Crystal	Theory	Remark	Estimated Tauc-plot optical bandgap [eV]
a-Si17.4P13.7O68.9	ML-r2SCAN with HSE06's shift	a learned potential made the glass; this method failed a lab check	7.66
amorphous Al82La18 oxide	ML-r2SCAN with HSE06's shift	a learned potential made the glass; this method failed a lab check	6.24
amorphous As32Sb23Se45	ML-r2SCAN with HSE06's shift	a learned potential made the glass; this method failed a lab check	1.14
amorphous germanium-selenium-sulfur (27 at.% Ge, 23 at.% Se and 50 at.% S)	ML-r2SCAN with HSE06's shift	a learned potential made the glass; this method failed a lab check	2.14
a-Al31.3Y8.5Hf2.5O43.9N13.9	ML-r2SCAN with HSE06's shift	a learned potential made the glass; this method failed a lab check	4.57
amorphous Hf0.76Ti0.21Sc0.03Ox	ML-r2SCAN with HSE06's shift	a learned potential made the glass; this method failed a lab check	4.33
amorphous Al64Si24Y12 oxide	ML-r2SCAN with HSE06's shift	a learned potential made the glass; this method failed a lab check	6.13
amorphous Si56P23B21 oxynitride with 50% N	ML-r2SCAN with HSE06's shift	a learned potential made the glass; this method failed a lab check	5.07